La2Ag2Te (P6_3/mmc) by ML-r2SCAN+rVV10 → elastic constant (C11) 94 GPa
Hf5Sc5Sn6 (Amm2) by ML-r²SCAN → elastic constant (C11) 187 GPa
HfZrNbZn (P4mm) by ML-r²SCAN → elastic constant (C11) 149 GPa
Ba3InSn4 (P4/mmm) by ML-r²SCAN → elastic constant (C11) 57 GPa
Ag5ZnAl6 (Cmmm) by ML-r²SCAN → elastic constant (C11) 135 GPa
Cu6SiSn11Pt2 (R32) by ML-r²SCAN → elastic constant (C11) 127 GPa
LaIrAs (I4_1md) by ML-r²SCAN → elastic constant (C11) 166 GPa
TePd2 (P4/mmm) by ML-r²SCAN → elastic constant (C11) 153 GPa
Zr2V6Sn2SbC2 (P4/mmm) by ML-r²SCAN → elastic constant (C11) 255 GPa
La3Mg4Zn15Ga2 (Aem2) by ML-r²SCAN → elastic constant (C11) 127 GPa
Mg3AgGa2 (P4/mmm) by ML-r²SCAN → elastic constant (C11) 71 GPa
TiTa2Te6 (C2/m) by ML-r2SCAN+rVV10 → elastic constant (C11) 53 GPa